These calculated values have been blurred a little, so none is exact

1. monoclinic HfO2 (space group P21/c), La atom occupying a Hf site beside a Ca_Hf substitution: approximate HSE06 (remark: the host may rearrange around Ca_Hf–La_Hf(-1)) E(-1/-3) − E_VBM 2.23 eV
2. HfSiO4 (space group I41/amd), interstitial H next to the F-on-O substitution: approximate HSE06 (remark: the host may rearrange around F_O–H_i(-2); some electrons of F_O–H_i(-4) may be the host's own) -2/-4 level relative to the VBM 6.51 eV